Compound	Symmetry	Theory	Electronic permittivity
Mg4Cr2O9	C2/c	ML-r2SCAN+U and HSE06	4.07
GaAl$_7$Be$_4$Si$_4$O$_{24}$	P6$_3$mc, #186	ML-r2SCAN	2.97
LiCoGaF6	P42nm, no. 102	ML-r2SCAN+U and HSE06	2.19
C$_3$H$_7$N$_{11}$O$_2$	Cc, #9	ML-r2SCAN	2.80